Surrogate-model predictions

## CuAu-I ordered InGaAs2, Ta on Ga's site next to Ta on Ga's site, an ordered alloy
ML-predicted HSE06 results
binding energy (positive if they attract) (Ta_Ga(+1) + Ta_Ga(+1) → Ta_Ga–Ta_Ga(+2)): 0.13 eV

## 2H-AlN, N interstitial paired with Sr at a site normally held by Al at nearest-neighbour distance
ML-predicted HSE06 results
binding energy (positive if they attract) (Sr_Al(+1) + N_i(+1) → Sr_Al–N_i(+2)): 1.61 eV